# Approximate values from a learned model for possibly hypothetical materials (not simulated directly)

Task: estimate the ML-r2SCAN with HSE06 band edges result for VSb2 on ZnO(000-1) (remark: this method failed a lab check).
Answer: n-type Schottky barrier height 0.4 eV